formula; symmetry; case; theory; remark; result
Cr2AlKO8; P-3m1, no. 164; -; ML-r2SCAN meta-GGA; -; predicted band gap 2.69 eV
crystalline Ni3Pt on amorphous ZrO2 with 7 O/nm² between them; -; -; ML-r2SCAN meta-GGA; "a learned potential made the glass; this method failed a lab check"; effective work function 5.83 eV
strontium nitride fluoride; Fd-3m, no. 227; point defect C_i, optimal growth conditions for forming the defect; ML-r²SCAN with HSE06 band edges; further charges may be stable; formation energy with Fermi level in mid gap 3.03 eV
amorphous B37Ca26Si24Al13 oxide; -; -; ML-r2SCAN meta-GGA; a learned potential made the glass; static dielectric constant 6.72